These calculated values have been blurred a little, so none is exact

approximate HSE06 run on rutile GeO2, Na_i [+1] finished: energy barrier for diffusion (excluding formation) (along [0 0 1]) = 0.04 eV
approximate HSE06 run on zinc-blende GaAs, +1 state of H on interstitial sites finished: hopping barrier for long-range diffusion (in all three dimensions) = 0.31 eV
approximate HSE06 run on SrTiO3, diffusing Pt interstitials [+2], tetragonal finished: migration barrier (in all three dimensions) = 3.53 eV
approximate r2SCAN run on SiC, Cr on interstitial sites with charge 0, 4H (remark: At the highest saddle the closed shell isn't the lowest electronic state; If the spin changes on the way, to 2 unpaired electrons, the barrier in r2SCAN in the smaller cell could be as low as 3.01 eV; If the spin changes on the way, to 4 unpaired electrons, the barrier in r2SCAN could be as low as 2.60 eV; If the spin changes on the way, to 4 unpaired electrons, the barrier in HSE06 could be as low as 2.50 eV) finished: long-range migration barrier (within the (0 0 1) plane) = 3.67 eV
approximate r2SCAN run on HfSiO4 [I41/amd], interstitial Sb with charge -1, zircon-type finished: kinetic barrier to long-range diffusion (along [0 0 1]) = 1.28 eV
approximate r2SCAN run on ZnS [F-43m], -1 state of Al_Zn–V_Zn pair, zinc-blende finished: energy barrier for diffusion (excluding formation) (in all three dimensions) = 1.29 eV
approximate HSE06 run on AlAs [F-43m], H migration by the interstitial mechanism, zinc-blende, charge -1 finished: migration energy (in all three dimensions) = 1.36 eV
approximate r2SCAN run on CaF2 [Fm-3m], interstitial Ge atoms carrying total charge 0, fluorite-type finished: rate-limiting migration barrier (in all three dimensions) = 0.94 eV
approximate HSE06 run on BN, Cr interstitial in charge state 0, zinc-blende (remark: At the highest saddle the closed shell isn't the lowest electronic state) finished: long-range migration barrier (in all three dimensions) = 4.3 eV
approximate HSE06 run on θ-Al2O3, H_int with charge +1 finished: migration enthalpy (along [0 1 0]) = 0.3 eV
approximate r2SCAN run on Ti [P63/mmc], Ge_Ti–V_Ti pair, hcp finished: migration barrier (within the (0 0 1) plane) = 1.26 eV
approximate r2SCAN run on LaAlO3, diffusing Ga interstitials in the +3 charge state, rhombohedral finished: hopping barrier for long-range diffusion (along [1 2 -1]) = 0.03 eV
approximate HSE06 run on YF3, Ni(i)(+2), orthorhombic, unpaired electrons: 2 finished: rate-limiting migration barrier (along [0 1 0]) = 2.11 eV
approximate r2SCAN run on Ag [Fm-3m], Ta hopping via vacancies, fcc, on Ag's site, paired with a vacancy of Ag (remark: The lowest form has the vacancy as far from the guest as the definition allows, so they may repel, and be kept together only by the definition) finished: migration energy (in all three dimensions) = 1.43 eV
approximate r2SCAN run on Si2N2O [Cmc21], interstitial P diffusion, orthorhombic, charge -1 finished: long-range migration barrier (along [0 0 1]) = 1.76 eV